Estimated by a model fitted to DFT

According to surrogate hybrid DFT (HSE06), In on Hf's site next to interstitial Cr in monoclinic HfO2 [P21/c] (remark: shallow levels aren't counted) has a charge-state transition level (2-/3-) referenced to the VBM of 5.49 eV.